Please note that all values here are machine-learned estimates of the indicated method's results, not actual calculations or measurements. Some random noise has been added.

Based on ML-estimated r²SCAN, the bulk-to-interface segregation energy for the La0.8Si0.2O1.6/Si (100) interface with bismuth at a site normally held by Si (remark: an idealized interface; a learned potential made the glass) is estimated at about -0.1 eV.
Our ML-estimated HSE estimate of the stepwise interstitial binding energy for the defect in diamond-cubic Ge made by adding lithium at an interstitial site to a dopant-vacancy complex of composition S4V (remark: all defects neutral) is 1.3 eV.
For gallium on a host lattice site located at the SiGe (110)/Pt5Ga3 (relaxed from COD 1523253) boundary (remark: an idealized interface), the ML-estimated r²SCAN bulk-to-interface transfer energy (dopant energy at the best interface site minus that in the semiconductor) is -0.1 eV.
For the bismuth–scandium complex (Bi_O–Scᵢ) in rutile stannic oxide, the pair binding energy (positive = bound) for neutral defects expected from ML-estimated HSE is -0.05 eV.
If you need the binding energy (positive if they attract) (between neutral defects) for a Nb-on-Zn substitution adjacent to an O-on-S substitution in cubic ZnS, ML-estimated HSE gives about 1.4 eV.
Checked the ML-estimated HSE pair dissociation energy (energy needed to split the neutral pair into isolated neutral defects) for a defect pair in monolayer WSe2 with the vanadium-on-W substitution next to lithium at a site normally held by W and got about 0.8 eV.
For boron occupying one Ge site sitting between the Ni3Ge film and the Ge (110) surface (remark: an idealized interface), the interface segregation energy (referenced to the dopant inside the semiconductor, negative if the best interface site attracts it) at the ML-estimated r²SCAN level of theory is -0.4 eV.
The short answer is that the ML-estimated HSE binding energy (positive if they attract) (between neutral defects) for a hydrogen interstitial complexed with a lithium interstitial in zinc-blende BN is 1.7 eV.
We consider Nb(i)–F(Si) in zincblende Si0.5Ge0.5 (chemically ordered alloy), for which the ML-estimated HSE binding energy (positive if they attract) (between neutral defects) is 2.81 eV.
The ML-estimated HSE prediction for the binding energy of the complex (energy cost of separating the pair) for neutral pair from neutral constituents of substitutional Al complexed with interstitial O in Si-I is about 0.58 eV.
This section concerns the Ag (001)/MoSi2 (001) (molybdenum disilicide type) interface after the addition of oxygen at 0.82 monolayer coverage (remark: not checked against measurements), whose separation energy per unit area (after relaxation, impurity kept on the side that minimizes the energy) in ML-estimated r²SCAN is about 0.48 J/m^2.
With ML-estimated HSE, the total vacancy-dopant binding energy for a vacancy whose nearest neighbours include two Zn and two C in diamond-cubic Ge (remark: all defects neutral) is 2.00 eV.
As for Mn at an interstitial site adjacent to Hf at an interstitial site in zinc-blende gallium arsenide, the binding energy of the complex (positive if bound) for neutral defects with ML-estimated HSE comes out at about 1.5 eV.
The ML-estimated HSE binding energy (positive if they attract) (between neutral defects) for a Cr–Ti defect pair (Crᵢ–Ti(Ce)) in ceria (cerium(IV) oxide) (Fm3̄m) is 2.0 eV.
Turning to α-germanium containing an interstitial iron atom attached to a vacancy with four In on neighbouring lattice sites, the ML-estimated HSE trap binding energy (last interstitial only, all species neutral, positive if trapped) amounts to 1.9 eV.
Entry for the Cr(Si)-Sb(Si) associate in diamond cubic Si: ML-estimated HSE association energy (neutral pair from neutral constituents, isolated defects minus complex) = 1.6 eV.
